Predictions of a model fitted to DFT (not simulated directly):

[ML-r2SCAN+rVV10] Cs2In2SnSe6 [I4/mcm], (100) surface: ionisation energy = 5.8 eV
[ML-r2SCAN] ZnGa4ON4 [Imm2], (0 1 0) slab: ionisation energy = 5.7 eV
[ML-r2SCAN] Ca5Se2S3O20 [C2/c], (100) surface: ionisation energy = 7.4 eV
[ML-r2SCAN] Mg2SiAg4SnTe8 [P-1], (1 1 2) slab: ionisation energy = 5.3 eV
[ML-r2SCAN] Ca2SrZnS4 [I-42m], (1 0 3) slab: ionisation energy = 4.9 eV
[ML-r2SCAN] HfZn4In4Si3N12 [P-1], (0 1 0) slab: ionisation energy = 5.0 eV
[ML-r2SCAN+U+rVV10] CsZnMoF6 [Imma], (011) surface: ionisation energy = 4.9 eV
[ML-r2SCAN] CuTa3O8 [C2/c], (010) surface: ionisation energy = 5.9 eV
[ML-PBEsol] CaGa2O4 [R3m], (11-20) slab: ionisation energy = 5.6 eV
[ML-r2SCAN] Dy3Cu3Sb4 [I-43d], (3 1 0) slab (remark: 4f levels left out): ionisation energy = 4.2 eV
[ML-r2SCAN+U+rVV10] Mg5Cd2NiO8 [P4/mmm], (103) surface: ionisation energy = 4.6 eV
[ML-r2SCAN+rVV10] GaAlSe3 [Cmc21], (1 0 0) slab: ionisation energy = 6.3 eV
[ML-r2SCAN] LaTcO4Cl [C2/m], (1 0 0) slab: ionisation energy = 5.9 eV
[ML-r2SCAN] AgIn5Zr2(BO3)8 [P63/m], (0001) slab: ionisation energy = 5.5 eV
[ML-r2SCAN] NaTbO2 [R-3m], (10-14) surface (remark: 4f levels left out): ionisation energy = 4.6 eV
[ML-r2SCAN] Na3CaMgPN4 [P21/m], (1 1 -3) slab: ionisation energy = 2.2 eV
[ML-r2SCAN+rVV10] Tl2Zn3S6 [P-4m2], (101) surface: ionisation energy = 6.1 eV
[ML-r2SCAN] K2Ti2BeP2N2 [Pc], (010) surface: ionisation energy = 2.7 eV
[ML-r2SCAN] Lu2Si2O7 [Fd-3m], (2 1 0) slab: ionisation energy = 6.0 eV
[ML-r2SCAN] NiPdS2 [I4/mmm], (0 0 1) slab: ionisation energy = 5.6 eV
[ML-r2SCAN] Ba2Mn(BO3)2 [R-3m], (0001) slab: ionisation energy = 2.7 eV
[ML-r2SCAN+rVV10] ZnBe4Se5 [I-4], (1 2 0) slab: ionisation energy = 6.2 eV
[ML-r2SCAN] Mg6AsPN2 [P1], (0 2 -1) slab: ionisation energy = 4.1 eV
[ML-r2SCAN] NdTl(BO3)2 [Pmn21], (1 2 0) slab (remark: 4f levels left out): ionisation energy = 6.3 eV